## Fm-3m Mg2Ge(110) on Pnma Ca2GeO4(100)
ML-r2SCAN+rVV10 results
remark: this method failed a lab check
work of separation per unit area: 0.97 J m-2

## F-43m InSb(100) on P4/nmm WO3(001)
ML-r2SCAN+rVV10 results
remark: this method failed a lab check
work of separation per unit area: 0.59 J m-2

## TaNi2(110) (I4/mmm)/CsO(010) (Immm) interface
ML-r2SCAN+rVV10 results
remark: this method failed a lab check
work of separation per unit area: 1.49 J m-2

## Pnma PtSi(100) on P-3m1 CaMg2N2(0001)
ML-r2SCAN+rVV10 results
remark: this method failed a lab check
work of separation per unit area: 2.10 J m-2